# Learned estimates of DFT results for known or invented materials (not calculations)

* MgAl2Zn6 (P6/mmm): ML-r2SCAN Drude plasma energy ħΩ_p 8.2 eV
* Mg₆InSi₂ (Immm, No. 71): ML-r2SCAN Drude plasma energy ħΩ_p 3.9 eV
* KV12Ga3Ni4 (Pmmn): ML-r2SCAN Drude plasma energy ħΩ_p 1.9 eV
* ordered Hf₁.₅Zr₄Ti₁.₅Mn₂ (Cm, No. 8): ML-r2SCAN Drude plasma energy ħΩ_p 1.7 eV
* LuSrCu₂As₄ (Amm2, No. 38): ML-r2SCAN Drude plasma energy ħΩ_p 5.3 eV
* Ba3Cr6Fe6Ni6N17 (P2): ML-r2SCAN Drude plasma energy ħΩ_p 1.0 eV
* Zr₆AlN (R3̄, No. 148): ML-r2SCAN Drude plasma frequency calculated with r2SCAN 2.5 eV
* Y₆RbSe₅ (C2/m, No. 12): ML-r2SCAN Drude plasma energy ħΩ_p 2.5 eV
* Ca₄Pt₃Au (P4/mmm, No. 123): ML-r2SCAN Drude plasma energy ħΩ_p 4.7 eV
* Sr₂Rh₂Sn (Fdd2, No. 43): ML-r2SCAN Drude plasma energy ħΩ_p 2.3 eV
* La2Al2Ni5Ge5 (P63/m): ML-r2SCAN Drude plasma energy ħΩ_p 3.1 eV
* AuZnAl₂ (R3m, No. 160): ML-r2SCAN Drude plasma energy ħΩ_p 7.3 eV
* Ca₂MgFe₂Ni₁₄ (Imma, No. 74): ML-r2SCAN Drude plasma energy ħΩ_p 3.6 eV
* NiCu₂Al₃ (Cmmm, No. 65): ML-r2SCAN Drude plasma energy ħΩ_p 6.4 eV
* FeCoPt₆ (P3, No. 143): ML-r2SCAN Drude plasma energy ħΩ_p 4.5 eV
* DyTiFe₁₆Pd₃ (P6₃mc, No. 186): ML-r2SCAN Drude plasma energy ħΩ_p 2.9 eV